Machine-learning estimates for possibly hypothetical materials (not first-principles results)

[ML-r2SCAN] rhombohedral SnSrF6 [R-3m, rhombohedral], (10-14) facet: IP = 9.5 eV
[ML-r2SCAN+rVV10] PtSe2 [R-3m], (01-12) surface: IP = 5.5 eV
[ML-r2SCAN] amorphous Ge0.18Sb0.09Te0.28Se0.45 (remark: a learned potential made the glass): low-frequency dielectric constant = 16
[ML-r2SCAN+rVV10] triclinic C7H8MgIN2O2 [P-1, triclinic]: enthalpy of formation = -0.4 eV atom⁻¹
[ML-r2SCAN] rhombohedral Ti6ThZrO16 [R3, rhombohedral] (remark: without LO-TO splitting): highest phonon wavenumber at q = 0 (without LO–TO splitting) = 806 cm^-1
[ML-HSE06] monoclinic W6NbMnSr24N32 [Cm, monoclinic]: estimated energy gap = 1.8 eV
[ML-r2SCAN] monoclinic Pt4TiZr2Hf [Pm, monoclinic]: enthalpy of formation = -1.1 eV atom⁻¹
[ML-r2SCAN] tetragonal AlGaFe4Ti2 [P4/mmm, tetragonal], (111) facet: workfunction = 4.0 eV
[ML-r2SCAN] GeIr3 [Pmmn], (021) surface: workfunction = 5.1 eV
[ML-r2SCAN] hexagonal ScN6As [P63mc, hexagonal] (remark: without LO-TO splitting): highest phonon wavenumber at q = 0 (without LO–TO splitting) = 2290 cm^-1
[ML-PBEsol] MgZr7 [Im-3m], (211) surface: surface energy per unit area = 1.7 J/m²
[ML-r2SCAN] tetragonal K3O3N [I4cm, tetragonal], (100) facet: surface energy per unit area = 0.2 J/m²
[ML-r2SCAN] Sr2HgO2Br [R-3m]: electron band mass = 1.3 m_e
[ML-r2SCAN+U] monoclinic MnCuNa2F8 [C2/m, monoclinic]: enthalpy of formation = -2.6 eV atom⁻¹
[ML-r2SCAN+rVV10] amorphous S73La27 oxynitride with 20% N (remark: a learned potential made the glass): Young's modulus of elasticity = 56 GPa
[an ML model of a dielectric-dependent hybrid + spin-orbit coupling] β-(AlxGa1−x)2O3 (x = 0.375)/β-Al0.75In0.5Ga0.75O3 on a (010) β-Al0.25In0.25Ga1.5O3 substrate (remark: this method failed a lab check): VBO (first layer − the second layer) = 0.0 eV
[ML-r2SCAN] Sc5Nb2B13 [Pm], (21-3) surface: surface energy per unit area = 2.6 J/m²
[ML-r2SCAN] NaCuMn4Se6 [Cm]: rigidity modulus = 12 GPa
[ML-r2SCAN+rVV10] monoclinic Cd9Sb4As2 [C2/m, monoclinic], (401) facet: surface energy per unit area = 0.5 J/m²
[ML-r2SCAN] cubic Ag [Fm-3m, cubic], Cd in dilute solid solution: heat of solution ΔH_sol from the pure element = -0.2 eV
[ML-r2SCAN] tetragonal Os5V4Sn [P4/mmm, tetragonal]: bulk modulus B = 270 GPa
[ML-r2SCAN with HSE06's shift] amorphous Al71Ba24B5 oxynitride with 47% N (remark: a learned potential made the glass; this method failed a lab check): estimated Tauc gap = 3.7 eV
[ML-r2SCAN] PtTe/Ge(111) Schottky contact: interface energy E_int = 0.2 J/m²
[ML-PBEsol] Tm3ScTe6 [R-3] (remark: without LO-TO splitting): highest phonon wavenumber at q = 0 (without LO–TO splitting) = 207 cm^-1